Crystal & Symmetry & System & Theory & Remark & ε(+1/0) − Ev [eV] \\
\hline
tetragonal AgCuCdSiSe4 & I-4 & In_Cd & ML-DD-RSH-CAM & further charges may be stable & 1.73 \\
tetragonal Ba8Bi4H2O & I4/mmm & V_O & ML-DD-RSH-CAM & further charges may be stable & 1.08 \\